A fitted model's guesses for known or invented materials (not calculations):

ML-r2SCAN+U gives O5PdTi2 (space group #63) (at T = 300 K) a phonon thermal conductivity of the isotopically pure crystal of 7.7 W/m-K.